Estimates, from a fitted model

Columns: ML-estimated volume modulus [gigapascals]; ML-estimated thermal conductivity [W/(m K)]; ML-estimated formation enthalpy per atom [eV/atom]
Ta0.8Zr0.2C0.994 (Fm-3m), 312, 40.3, -0.83
BeCN2, 109, 21.5, -0.49
Ba2CoS4Sr, 49.7, 1.10, -1.91
Mg0.97Bi0.03, 35.8, 70, -0.03
Mg2PrPb, 46.4, 12.0, -0.46
PrAgSe2, 57, 0.91, -1.41
NdFeAsO0.9F0.1, 96, 3.18, -1.94
Hf2AgAs3O12 (R-3c), 101, 2.81, -2.18
KNaMgC2O6, 57, 2.34, -2.14
Ca2Cu2S6, 60, 3.37, -1.03
Ni2.29Co0.75Ga0.88Ta0.08, 181, 16.0, -0.26
Ho6BeIr6O22, 199, 3.27, -2.35
GaGeTe3, 35.1, 1.04, -0.27
Ru4In13, 81, 3.15, -0.19
KNiOsTeF7, 34.1, 1.23, -2.02
yttrium difluoride, 85, 10.0, -3.74
aluminum difluoride, 33.3, 4.70, -3.18
GdEuO3, 142, 3.81, -3.62
P7Ru3 (Im-3m), 185, 23.5, -0.60
Na2TiO3 (C2/m), 73, 2.93, -2.69
KMnC3N3O, 26.7, 2.77, -0.44
Ce9Te2, 32.8, 2.96, -0.64
Fe0.9Co0.1Sb3, 86, 2.17, -0.08
YbIr4Pb12, 73, 7.7, -0.11
MgAg0.8685Na0.0965Ni0.005Sb0.99, 51, 8.3, -0.30
AlGaN3Y, 161, 4.27, -1.34
TiGa2, 108, 27.4, -0.44
CaO11Ta2V2, 85, 2.69, -2.88
HoSe4 (P4/mbm), 41.0, 4.13, -1.09
Cu3As4O13, 50, 5.3, -1.23
PbInO2Br, 52, 1.47, -1.47
MnPAu, 101, 2.64, -0.27